Predictions of a model fitted to DFT (not calculations):

intermetallic SrCo$_{2}$Sn$_{2}$ (space group I4/mmm), (101) surface plane / ML-DFT (r2SCAN) / electron work function: 3.55 eV
BaAuZn2 (space group Cmcm) / ML-DFT (r2SCAN) / formation energy per atom: -0.46 eV atom⁻¹
Ho$_{2}$BCa$_{8}$ (space group P4/mmm) / ML-DFT (r2SCAN) (remark: 4f levels left out) / predicted bandgap: 0.00 eV
barium vanadium oxide (Ba$_{10}$V$_{6}$O$_{25}$) (space group P$\bar{6}$) / ML-DFT (r2SCAN) / compression modulus: 55 GPa
Y4PdIn12 (space group P-3m1) / ML-DFT (r2SCAN) / resistivity ρ at 300 K: 26.8 μΩ cm
manganese titanium technetium oxide (Mn$_{3}$TiTc$_{2}$O$_{9}$) (space group Cc) / ML-r2SCAN+U / formation energy per atom: -2.18 eV atom⁻¹
Ca2YAlO5 (space group Cmc21) / ML-DFT (r2SCAN) / CBM effective mass: 0.61 m_0
KBr(100) on CdTe(110), fit 2 / ML-r2SCAN+rVV10 (remark: this method failed a lab check) / ideal work of separation: 0.19 J/m²